Surrogate-model predictions

ML-predicted DFT-HSE06 run on theta-aluminum(III) oxide, P_{O}-Sn_{Al} finished: association energy (positive = bound) for E_F = E_v + E_g/2 = 1.62 eV
ML-DFT-HSE06 run on o-hafnium(IV) oxide (Pca21), P_{O}-Li_{i} finished: association energy (positive = bound) for neutral defects = 3.55 eV
ML-DFT-HSE06 run on monoclinic gallium sesquioxide, La_{Ga}-N_{O} finished: association energy (positive = bound) for La_{Ga} (q = 0) + N_{O} (q = 0) -> (La_{Ga}–N_{O}) (q = 0) = -0.35 eV
estimated DFT-HSE06 run on elemental silicon (Si), complex formed by Li in an interstitial position and vanadium in an interstitial position finished: association energy (positive = bound) for neutral defects = 0.65 eV
ML-estimated DFT-HSE06 run on 4H-SiC (P63mc), Ge on Si's site next to Zr on C's site finished: association energy (positive = bound) for Ge_{Si} (q = 0) + Zr_{C} (q = +2) -> (Ge_{Si}–Zr_{C}) (q = +2) = 0.26 eV
ML-DFT-HSE06 run on beta-trisilicon tetranitride, Ga_{N}-Sr_{Si} finished: association energy (positive = bound) for Ga_{N} (q = +2) + Sr_{Si} (q = 0) -> (Ga_{N}–Sr_{Si}) (q = +2) = 4.53 eV
ML-DFT-HSE06 run on argutite (germanium(IV) oxide), Lu_{Ge}-Va_{Ge} finished: association energy (positive = bound) for Lu_{Ge} (q = -1) + Va_{Ge} (q = -4) -> (Lu_{Ge}–Va_{Ge}) (q = -5) = -0.74 eV
surrogate DFT-HSE06 run on α-quartz silicon(IV) oxide, Cu_{i}-O_{i} finished: association energy (positive = bound) for Cu_{i} (q = +1) + O_{i} (q = -2) -> (Cu_{i}–O_{i}) (q = -1) = 3.06 eV